orthorhombic LaBO$_{3}$ [P2$_{1}$2$_{1}$2$_{1}$, no. 19] by ML-HSE06+D3 => estimated band gap 6.8 eV
orthorhombic WO$_{3}$ [Pbcm, no. 57], C substituting for O by an ML model of the study of a defect (r²SCAN, against HSE06's band edges) (remark: further charges may be stable) => defect's formation energy in mid-gap, under the growth that favours it 0.6 eV
RbZn2VSeO8 [C2/c] by ML-r²SCAN => estimated band gap 2.9 eV
ZrSc6BiP5 [Immm] by ML-r²SCAN => estimated band gap 0.0 eV